# Properties predicted by machine learning for materials that may not exist

tetragonal Y₅Zn₂Te (No. 140) / ML-r²SCAN / stiffness matrix element C66 30.1 GPa
orthorhombic Ti₄GaN₂ (No. 63) / ML-r²SCAN / stiffness matrix element C66 166.6 GPa
orthorhombic La₃CuZn (No. 63) / ML-r²SCAN / stiffness matrix element C66 23.8 GPa
orthorhombic Sr₃O₂(SO₄) (No. 36) / ML-r2SCAN+rVV10 / stiffness matrix element C66 15.4 GPa
Pa5CuS4 (C2/m) / ML-r²SCAN / stiffness matrix element C66 63.0 GPa
orthorhombic PbTbCuTe₃ (No. 62) / ML-r²SCAN / stiffness matrix element C66 23.3 GPa
tetragonal IrNi₂Pt₄Cu (No. 99) / ML-r²SCAN / stiffness matrix element C66 84.0 GPa
tetragonal Pd₅Au₂Sn (No. 139) / ML-r2SCAN+rVV10 / stiffness matrix element C66 48.4 GPa
monoclinic Y₂CuO₄ (No. 11) / ML-r²SCAN / stiffness matrix element C66 70.5 GPa
Ta5Nb3 (P4/mmm) / ML-r²SCAN / stiffness matrix element C66 49.8 GPa
tetragonal Ba₂AlGa₃Si₄ (No. 115) / ML-r²SCAN / stiffness matrix element C66 34.1 GPa
tetragonal YMg₉Cu₃ (No. 123) / ML-r²SCAN / stiffness matrix element C66 31.8 GPa
triclinic SnH₆C₂OSF₂ (No. 2) / ML-r2SCAN+rVV10 / stiffness matrix element C66 8.0 GPa
tetragonal AgB₃As₂Se₂ (No. 115) / ML-r²SCAN / stiffness matrix element C66 41.2 GPa
Sr2FeAl2HSi4BO16 (P-1) / ML-r2SCAN+U / stiffness matrix element C66 59.6 GPa
tetragonal Li₂CdSiSe₄ (No. 121) / ML-r²SCAN / stiffness matrix element C66 22.7 GPa
tetragonal NbTe₄ (niobium tetratelluride) (No. 124) / ML-r2SCAN+rVV10 / stiffness matrix element C66 30.8 GPa
tetragonal Nb₄VPt₅ (No. 123) / ML-r²SCAN / stiffness matrix element C66 59.4 GPa
orthorhombic Dy₃SbO₇ (No. 20) / ML-r²SCAN / stiffness matrix element C66 87.6 GPa
CaLa4P3O16 (Pm) / ML-r²SCAN / stiffness matrix element C66 32.0 GPa
monoclinic La₃CuSn₃ (No. 12) / ML-r²SCAN / stiffness matrix element C66 38.3 GPa
orthorhombic Hg₂ZnSe₃ (No. 44) / ML-r2SCAN+rVV10 and r2SCAN / stiffness matrix element C66 9.4 GPa
orthorhombic Sr₂MgIn₃ (No. 69) / ML-r²SCAN / stiffness matrix element C66 27.8 GPa
Sc6InC5 (Pnma) / ML-r²SCAN / stiffness matrix element C66 78.1 GPa